Surrogate-model predictions

With surrogate r2SCAN+rVV10, we obtain for P4/mmm TiAl (101) covered by I-4 Ti3Ge (101) a work of separation of 3.44 J/m2.